Estimates, from a fitted model

Columns: ML-estimated band gap [eV]; ML-estimated melting point [K]; ML-estimated maximum zone-centre phonon frequency [cm⁻¹]; ML-estimated Young's modulus [GPa]
MgCu2SiS3.96O0.04 is 3.23 1315 543 77
CsRbS is 3.28 939 164 18
BaTa$_{2}$P$_{2}$O$_{11}$ is 4.03 1763 1255 130
CaZrO$_{0.2}$S$_{2.8}$ is 2.23 1614 445 90
Nd$_{3}$InS$_{6}$ is 1.91 1679 340 90
Na$_{2}$Cd$_{3}$SnP$_{4}$ is 1.21 1068 307 60
Cu$_{2}$GeSe$_{1.5}$S$_{1.5}$ is 1.32 996 373 73
La$_{3}$InCuS$_{7}$ is 2.35 1569 392 75
Ba2InBiTe5 (Cmc21) is 1.19 1105 175 41
EuKSb is 0.78 1380 144 36
LiTmSe$_{2}$ is 2.86 1730 245 70
Rb$_{4}$Ag$_{9}$Sb$_{3.84}$Bi$_{0.16}$S$_{12}$ is 1.94 815 343 25
Sb$_{17}$H$_{17}$Se$_{2}$ is 1.27 461 1509 23
Mg0.81Zn0.19Ga2O4 is 5.21 1970 742 230
HgS$_{0.91}$Se$_{0.09}$ is 1.18 963 317 39
CeCuO3 is 1.84 1764 619 150